Surrogate-model predictions for known or invented materials:

Compound; Space group; Case; Method; Remark; Result
amorphous SiO₂/HfO₂ with a mixed-oxide dipole layer (75% Ca, 25% Na); -; -; ML-r2SCAN; "a learned potential made the glass; this method failed a lab check; the HfO2 is largely crystalline"; ΔVt -1.096 V
MgCd₃HC₂Cl₁₃; I-4, no. 82; -; ML-r2SCAN+rVV10; -; hole eff. mass 9.8 m_0
Cu₂Ga₃O₈; P-1, no. 2; -; ML-r2SCAN+U; -; conduction-band effective mass 4.2 m_0
ordered In₀.₈₇₅Ga₀.₁₂₅Se(10-13) surface; P6₃mc, no. 186; from the bulk band edges; ML-HSE06; -; ionization potential (IP) 5.57 eV
Fe₃Al₂Si₃; P-1, no. 2; vanadium incorporated on the aluminum sublattice, in the growth that favours it most; ML-r2SCAN with HSE06 band edges; further charges may be stable; midgap formation energy 1.35 eV
Sr3Ca3Sn2Rh6; P1; -; ML-r2SCAN; -; estimated bandgap energy 0.00 eV
melt-quenched amorphous Ge–Sb–Te–S (48 at.% Ge, 8 at.% Sb, 22 at.% Te and 22 at.% S); -; -; ML-r2SCAN+D3; a learned potential made the glass; estimated bandgap without tail states 1.16 eV
Mg₃Mn₂ZnCrSn; Pmma, no. 51; -; ML-r2SCAN; -; formation enthalpy -0.05 eV/atom
Ag (110)/ML WSSe (Se side down); -; -; ML-r2SCAN+rVV10; -; unrelaxed work of separation W_sep 0.67 J m-2
CuMg3SbF5; Pmm2; -; ML-r2SCAN+rVV10; -; K_0 74 GPa
Ti₃NbCo; C2/m, no. 12; -; ML-r2SCAN; -; plasma energy 2.97 eV
film of NbBe on SiO₂; -; -; ML-r2SCAN; a learned potential made the glass; unrelaxed work of separation 2.25 J m-2